Surrogate-model predictions

ML-r2SCAN+rVV10 predicts that a cation-ordered rock-salt Li3NbO4(110)/stannite Cu2CdGeTe4(110) junction has a work of separation of 1 J/m². ML-r2SCAN+rVV10 predicts that F-43m AlP(111)B on P3121 BaZnO2(10-10) has a work of separation of 1.2 J/m². ML-r2SCAN+rVV10 gives a bcc Nb(110)/rhombohedral SbI3(0001) junction (remark: this method failed a lab check: work of separation) a work of separation of 1.8 J/m². ML-r2SCAN+rVV10 gives Tl(0001) on ZrC(110) (rock salt structure) (remark: this method has passed no lab check, and failed one on pairs that react) a work of separation of 1.8 J/m². ML-r2SCAN+rVV10 gives a cubic CeO2(110)/orthorhombic Sr2Ta2O7(010) junction a work of separation of 1.8 J/m². ML-r2SCAN+rVV10 predicts that a CsCl-type SmRh(100)/cubic BaSe(100) junction (remark: this method failed a lab check: work of separation) has a work of separation of 1.2 J/m². ML-r2SCAN+rVV10 gives a tetragonal TiAl3(112)/orthorhombic ScGe(111) junction a work of separation of 2.3 J/m². ML-r2SCAN+rVV10 gives an orthorhombic Nb2B3(010)/B2 YAg(110) junction a work of separation of 2.9 J/m². ML-r2SCAN+rVV10 predicts that P63/mmc Ta2GaC(0001) on 6H SiC(0001)B (remark: this method failed a lab check: work of separation) has a work of separation of 5.5 J/m². ML-r2SCAN+rVV10 predicts that Cmcm ScSi(010) on Fm-3m Al(100) has a work of separation of 1.9 J/m². ML-r2SCAN+rVV10 predicts that an AlB2-type ThNi2(0001)/C15 ScNi2(111) junction has a work of separation of 3.9 J/m². ML-r2SCAN+rVV10 gives a cubic BaSnO3(110)/rhombohedral Ba3Nb2O8(01-12) junction a work of separation of 1.4 J/m².